We used a machine-learned model to estimate what the named method would give for every value below; these are not calculations or measurements. Some random noise has been added.

Property: segregation energy per dopant atom; system: the Li_i defect at the junction of a-In0.9P0.1O1.6 and Si (001) (remark: an idealized interface; a learned potential made the glass); estimated r²SCAN value: about -2.2 eV.
For magnesium occupying one Ge site at the boundary between Ge (110) and a film of Sc (remark: an idealized interface), we find the estimated r²SCAN energy of segregation (dopant at the optimal interface site minus dopant in the semiconductor) to be about -1.8 eV.
Turning to the Se_Si substitutional defect at the buried interface of Ta-covered Si (110) (remark: an idealized interface), the estimated r²SCAN dopant segregation energy (positive if the dopant prefers the semiconductor interior to every interface site) amounts to about -1.9 eV.
Estimated r²SCAN segregation energy (dopant energy at the best interface site minus that inside the semiconductor) for the cobalt interstitial at the a-HfO1.22N0.52/SiGe (001) interface (remark: an idealized interface; a learned potential made the glass): about -0.1 eV.
For chlorine at an interstitial site at the buried interface of Zr5Ge3 (Mn5Si3 type)-covered Si (111) (remark: an idealized interface), the segregation energy (dopant energy at the best interface site minus that inside the semiconductor) at the estimated r²SCAN level of theory is about -4.29 eV.
If you need the segregation energy (dopant energy at the best interface site minus that inside the semiconductor) for a single gold interstitial at the junction of Cd (hcp) and Ge (001) (remark: an idealized interface), estimated r²SCAN gives -2.7 eV.
The estimated r²SCAN minimum segregation energy (interface minus semiconductor interior, at the most favourable site) for interstitial ruthenium at the SiGe (110) face beneath a layer of Re (hcp) (remark: an idealized interface) is -2.0 eV.
The best-site segregation energy (interface minus semiconductor interior) for an extra niobium atom between lattice sites at the Si (110) face beneath a layer of Mo (remark: an idealized interface), according to estimated r²SCAN, is about -3.2 eV.
Estimated r²SCAN best-site segregation energy for gallium on a host lattice site located at the SiGe (110)/Al boundary (remark: an idealized interface): -0.1 eV.
With exchange and correlation described by estimated r²SCAN, the segregation energy per atom (most stable interface position minus a position inside the semiconductor) for a-Tb2O3 on Si (001) with an extra tantalum atom between lattice sites at the interface (remark: an idealized interface; a learned potential made the glass) is -5.1 eV.
We report the estimated r²SCAN interfacial segregation energy (energy at the preferred interface site, taking the semiconductor interior as zero) for a single beryllium atom replacing Si at the a-Sc0.9Al0.1O1.5/Si (001) interface (remark: an idealized interface; a learned potential made the glass) as -0.4 eV.
For reference, the estimated r²SCAN dopant segregation energy (positive if the dopant prefers the semiconductor interior to every interface site) for an extra boron atom between lattice sites at the interface of Si (001) with an overlayer of Nb (remark: an idealized interface) is -3.8 eV.
The estimated r²SCAN number for the segregation energy (final minus initial energy as the dopant leaves the semiconductor interior for the best interface site) of an interstitial aluminum atom where Pt (fcc) meets Si (001) (remark: an idealized interface) is about -4.12 eV.
If estimated r²SCAN is used for indium at a site normally held by Si at the interface of SiGe (001) with an overlayer of Pt3Si (cementite type) (remark: an idealized interface), the resulting segregation energy (minimum dopant energy over interface sites minus its energy within the semiconductor) is -0.8 eV.
Next is the Pt2Si/SiGe (110) interface with one arsenic atom in place of a host Si atom (remark: an idealized interface), where estimated r²SCAN puts the best-site segregation energy at about -0.36 eV.
